Surrogate-model predictions

polar orthorhombic hafnium dioxide (Pca2_1, no. 29), arsenic diffusing interstitially, +1 charge state
functional: ML-predicted r2SCAN meta-GGA
migration barrier: 1.35 eV

alpha-quartz silicon dioxide, carbon interstitial paired with the oxygen self-interstitial
functional: ML-predicted HSE06 hybrid DFT
pairing energy (C_i^{0} + O_i^{-1} → (C_i–O_i)^{-1}, > 0 is attractive): 3.14 eV

3C-SiC (F-43m), Se on C's site next to interstitial Li
functional: estimated HSE06 hybrid DFT
pairing energy (neutral defects, > 0 is attractive): -0.36 eV

monoclinic zirconium oxide, boron replacing zirconium paired with a lithium interstitial
functional: surrogate HSE06 hybrid DFT
remark: shallow levels aren't counted
E_CBM - E(0/-1): 0.41 eV

theta-aluminium oxide, carbon replacing oxygen paired with molybdenum replacing aluminum
functional: estimated HSE06 hybrid DFT
pairing energy (C_O^{+1} + Mo_Al^{+1} → (C_O–Mo_Al)^{+2}, > 0 is attractive): 1.32 eV

HZO (Pc, no. 7), carbon replacing oxygen paired with a lithium interstitial, ordered alloy phase
functional: surrogate HSE06 hybrid DFT
remark: shallow levels aren't counted
E(-1/-3) - E_VBM: 5.51 eV

wurtzite GaN (P63mc), Cu on Ga's site next to Na on Ga's site
functional: ML-estimated HSE06 hybrid DFT
pairing energy (p-type limit, E_F = E_v, > 0 is attractive): 0.81 eV

cubic diamond (carbon), substitutional arsenic paired with substitutional platinum
functional: ML-estimated HSE06 hybrid DFT
pairing energy (As_C^{+1} + Pt_C^{-2} → (As_C–Pt_C)^{-1}, > 0 is attractive): 3.33 eV

rutile GeO2 (P42/mnm), K on Ge's site next to a vacancy of Ge
functional: estimated HSE06 hybrid DFT
pairing energy (n-type limit, E_F = E_c, > 0 is attractive): -2.5 eV

w-aluminum nitride, bromine replacing nitrogen paired with zirconium replacing aluminum
functional: estimated HSE06 hybrid DFT
remark: shallow levels aren't counted
E(+3/+2) - E_VBM: 3.12 eV

cubic Sc2O3 (Ia-3), Mg on Sc's site next to a vacancy of O
functional: ML-HSE06 hybrid DFT
pairing energy (neutral defects, > 0 is attractive): 3.97 eV

β-Ga2O3 (C2/m), C on O's site next to Ge on Ga's site
functional: surrogate HSE06 hybrid DFT
pairing energy (C_O^{0} + Ge_Ga^{+1} → (C_O–Ge_Ga)^{+1}, > 0 is attractive): 0.35 eV

bixbyite indium sesquioxide (Ia-3, no. 206), tungsten diffusing interstitially, +1 charge state
functional: ML-estimated r2SCAN meta-GGA
migration barrier: 1.48 eV

zincite (zinc(II) oxide), carbon replacing oxygen paired with sulfur replacing oxygen
functional: ML-HSE06 hybrid DFT
pairing energy (C_O^{+1} + S_O^{0} → (C_O–S_O)^{+1}, > 0 is attractive): 0.86 eV

diamond-cubic silicon (Fd-3m, no. 227), migration of the In_Si–V_Si pair, +1 charge state
functional: ML-HSE06 hybrid DFT
migration barrier: 2.11 eV